These calculated values have been blurred a little, so none is exact

| Crystal | Symmetry | System | Functional | Remark | Complex binding energy (energy cost of separating the pair) for (Ca<sub>Zr</sub>–La<sub>Zr</sub>)[0] from Ca<sub>Zr</sub>[0] + La<sub>Zr</sub>[0] [eV] |
|---|---|---|---|---|---|
| monoclinic ZrO<sub>2</sub> | P2<sub>1</sub>/c, no. 14 | substitutional calcium on the zirconium site complexed with substitutional lanthanum on the zirconium site | approximate hybrid DFT (HSE06) | the host may rearrange around Ca_Zr–La_Zr(0); the host may rearrange around Ca_Zr(0) | 1.04 |